## a-(Nb2O5)0.56(Y2O3)0.44
ML-r2SCAN+rVV10 results
remark: a learned potential made the glass
ΔE_form: -3.31 eV per atom